Values estimated by a neural network for known or invented materials:

cubic AgPt4Ge11 in F-43m by ML-r2SCAN+rVV10 → bulk modulus 115 GPa
rhombohedral RbPO2NH in R-3 by ML-DFT (r2SCAN) → mean electron effective mass 0.50 electron masses
Sr2AgBi2F10 in P4/m by ML-hybrid DFT (HSE06) → estimated band gap 2.05 eV
AlGa2Bi5O12 in Fm-3m, Fe on Ga's site by ML-hybrid DFT (HSE06) (remark: further charges may be stable) → transition level above valence band (0/-1) 2.37 eV
Cr(110) on MgGa2O4(001) (spinel structure) by ML-r2SCAN+rVV10 with HSE06 band edges → electron barrier 1.02 eV
ZnS1−xSex (x = 0.6875)–In0.25Al0.75As0.375P0.625 heterointerface, strained to InP (001) by ML-HSE06 with spin–orbit coupling (remark: this method failed a lab check) → electron barrier from the first layer into the second 0.07 eV
La2CdO4 in P21/c, temperature: 300 by ML-DFT (r2SCAN) → mean lattice thermal conductivity with one isotope of each element at 300 K by the Boltzmann equation in r2SCAN 1.84 W/(m K)
ScNiGa2 in contact with c-BN(001) by ML-r2SCAN with HSE06 band edges (remark: this method failed a lab check) → electron barrier 3.13 eV
tetragonal TlGaCu2SiSb6S6 in I-4 by ML-DFT (r2SCAN) (remark: without LO-TO splitting) → highest zone-center phonon frequency 457 cm⁻¹
triclinic C24H24I2S2Sb2 in P-1 by ML-r2SCAN+rVV10 → hole mass 5.7 m_e
BaCdF4 in C2/c by ML-r2SCAN+rVV10 → shear modulus 23.3 GPa
trigonal La3HfAl4Pt7 in P3m1 by ML-DFT (r2SCAN) → bulk modulus 122 GPa
stack of two KCSO3F3 monolayers by ML-r2SCAN+rVV10 (remark: this method failed a lab check) → work of separation 0.138 J/m²
Ge26As37Te37 glass by ML-r2SCAN with HSE06's shift (remark: a learned potential made the glass; this method failed a lab check) → estimated Tauc gap 0.59 eV
MgMn3V6CdPt in C2/c by ML-DFT (r2SCAN) → shear modulus 60 GPa
amorphous SiO2/HfO2 with a mixed-oxide dipole layer (75% Li, 25% Nb) by ML-DFT (r2SCAN) (remark: a learned potential made the glass; this method failed a lab check; the HfO2 is largely crystalline) → threshold shift -0.805 V
crystalline Ti3MoN4 on amorphous SiO2 by ML-DFT (r2SCAN) (remark: a learned potential made the glass) → unrelaxed work of separation 0.78 J/m²
Li2Ti(PO3)6 in R-3 by ML-DFT (r2SCAN) → hole mass 9.3 m_e
tetragonal RuNi in P4/nmm by ML-DFT (r2SCAN) → bulk modulus 267 GPa
amorphous Zr90Ti10 oxynitride with 19% N by ML-DFT (r2SCAN) (remark: a learned potential made the glass) → static dielectric constant 27.0
Be5Au on ZnO(0001) by ML-r2SCAN with HSE06 band edges (remark: this method failed a lab check) → electron barrier -0.95 eV
PdAs2(110) (Pa-3)/RbLuO2(0001) (R-3m) by ML-r2SCAN+rVV10 with HSE06 band edges (remark: this method failed a lab check) → electron barrier 4.39 eV
tetragonal CuZn2AlSe4 in I-42m, Tb replacing Zn (Tb_Zn), optimal growth conditions for forming the defect by ML-r2SCAN with HSE06 band edges (remark: further charges may be stable) → formation energy with Fermi level in mid gap 1.61 eV
amorphous SiO2/HfO2 with a mixed-oxide dipole layer (75% Sr, 25% Mg) by ML-DFT (r2SCAN) (remark: a learned potential made the glass; this method failed a lab check; the HfO2 is largely crystalline) → threshold shift -1.007 V
hexagonal Zn in P63/mmc, Ag in dilute solid solution by ML-DFT (r2SCAN) → heat of solution from its element 0.28 eV
triclinic IrSe2N6O2F8 in P-1 by ML-r2SCAN+rVV10 → estimated band gap 0.49 eV
SnC in Im-3m by ML-r2SCAN+rVV10 → formation energy 0.26 eV per atom
Ti5Si4(100) (P41212)/La2SiO5(010) (P21/c), coincidence cell 3 by ML-r2SCAN+rVV10 with HSE06 band edges (remark: this method failed a lab check) → electron barrier 1.82 eV
GaAs0.0625P0.375Sb0.5625–In0.5625Al0.4375As0.875Sb0.125 heterointerface, strained to AlAs0.375Sb0.625 (001) by ML-HSE06 with spin–orbit coupling (remark: this method failed a lab check) → electron barrier from the first layer into the second -0.20 eV
tetragonal TaCoC2 in P4/nmm by ML-r2SCAN, quasi-harmonic to first order → mean linear thermal expansion at 300 K by r2SCAN 6.0 10⁻⁶/K
Fe4Pt in I4/m, (310) surface by ML-DFT (r2SCAN) → work function 4.75 eV
tetragonal HfTiNbAu in P4mm, (1 0 2) face by ML-DFT (r2SCAN) → work function 4.14 eV